La₀.₅Bi₀.₅GaO₃/PbTiO₃ heterostructure, coherently strained to (001)-oriented NdScO₃ by an ML model of a dielectric-dependent hybrid with spin–orbit coupling (remark: this method failed a lab check) -> ΔEc (PbTiO₃ relative to La₀.₅Bi₀.₅GaO₃) -1.12 eV
C10H8CdN6S2 (space group Cmce) by ML-r2SCAN+rVV10 -> rigidity modulus 6.1 GPa
tetragonal La₄Y₄MgCdBi₄ (space group I4̄2m) by ML-r2SCAN+rVV10 -> compression modulus 55 GPa
orthorhombic AgSi₂Y₂Al (space group Cmmm) by ML-r2SCAN -> resistivity ρ at 300 K 37.2 μΩ-cm
HfO₂–CrNb interface, with 7 O/nm² at the interface by ML-r2SCAN (remark: a learned potential made the glass) -> W_sep (unrelaxed) 3.04 J m⁻²
orthorhombic CdSiAsP (space group I2₁2₁2₁), lithium dopant on a cadmium site (Li(Cd)), in the growth that favours it most by ML-r2SCAN with HSE06 band edges (remark: further charges may be stable) -> formation energy with the Fermi level at midgap 0.13 eV
a-SiO₂/a-HfO₂ interface with Sn–Rb oxide interlayer (cation ratio 75:25) by ML-r2SCAN (remark: a learned potential made the glass; this method failed a lab check; the HfO2 is largely crystalline) -> ΔVT -0.588 V
rhombohedral Hf₂Zr₈Nb₆B₁₉ (space group R3̄m), (202̄5) facet by ML-r2SCAN -> workfunction 3.85 eV
monoclinic Ba₅Zn₅Ga₂ (space group C2/m), (010) facet by ML-r2SCAN -> workfunction 2.53 eV
amorphous Ta-Bi-Ti-O (cation ratio Ta:Bi:Ti = 54:41:5) by ML-r2SCAN (remark: a learned potential made the glass) -> static dielectric constant ε0 24.7
monoclinic Na₉Li₃MnFe₃O₁₆ (space group P2₁/c) by ML-r2SCAN+U -> electron effective mass m* 6.2 m_e
KTa0.75Nb0.25O3/Ba0.5Sr0.5GeO3 on Sr0.5Pb0.5Zr0.5Ti0.5O3(001) by an ML model of a dielectric-dependent hybrid with spin–orbit coupling (remark: this method failed a lab check) -> ΔEc (Ba₀.₅Sr₀.₅GeO₃ relative to KTa₀.₇₅Nb₀.₂₅O₃) -1.60 eV
hexagonal LaYCu₂Bi₂TeS (space group P6̄), (123̄1) facet by ML-RPBE -> ΔE_H (RPBE) -0.02 eV
hexagonal Ca₄Nb₂O₉ (space group P6₃/m), interstitial hydrogen atom (Hᵢ), in the growth that favours it most by ML-r2SCAN with HSE06 band edges (remark: further charges may be stable) -> formation energy with the Fermi level at midgap 0.55 eV
monolayer antimonene in contact with TaC(100) by ML-r2SCAN+rVV10 with HSE06 band edges (remark: this method failed a lab check) -> ΦBn 0.45 eV
rhombohedral germanium carbide (space group R3m), cobalt dopant on a germanium site (Co(Ge)) by an ML model of the study of a defect (r2SCAN, against HSE06's band edges) (remark: further charges may be stable) -> defect formation energy E_f (EF at midgap, most favorable chemical potentials) 3.55 eV